β-Al1.5In0.5O3/β-Al0.5In0.5GaO3 on β-Al0.5In0.25Ga1.25O3(010)
functional: an ML model of a dielectric-dependent hybrid + SOC
remark: this method failed a lab check
electron barrier from the first layer into the second: -0.90 eV

Cd1 S4 Sr1 Zn2 (I-42m, tetragonal)
functional: ML-HSE
electronic permittivity: 5.07

Lu12Zr11PO41N (P1)
functional: ML-HSE
electronic permittivity: 3.98

Ba2Cu6P5 (I4/mmm)
functional: ML-r²SCAN+D4
estimated band gap: 0.00 eV

CdTe2 (Pna21), (100) surface
functional: ML-r²SCAN
ionization potential: 5.13 eV

non-crystalline Ge0.59Ta0.32Nb0.09O2.205
functional: ML-r²SCAN+rVV10
remark: a learned potential made the glass
Young's modulus: 63 GPa

crystalline NbTl–amorphous hafnium oxide interface, with 4.5 interfacial O atoms per nm²
functional: ML-r²SCAN
remark: a learned potential made the glass; this method failed a lab check
effective work function: 4.28 eV

Cu2B2TeS3 (C2)
functional: ML-r²SCAN
mean electron effective mass: 0.44 electron masses

Ga4 Nb1 O8 (C2/m, monoclinic)
functional: ML-r²SCAN
mean electron effective mass: 3.1 electron masses

a-B29Co42Mo8Zr21
functional: ML-r²SCAN
remark: a learned potential made the glass; the modulus is about 15% above a fully relaxed glass's
Young's modulus: 175 GPa

amorphous Si84Al16 oxide
functional: ML-r²SCAN
remark: a learned potential made the glass
estimated gap with tail states: 5.05 eV

molybdenum monocarbide (10-11) contact on cubic cadmium selenide (110)
functional: ML-r²SCAN+rVV10 with HSE06 band edges
remark: this method failed a lab check
electron barrier: -0.21 eV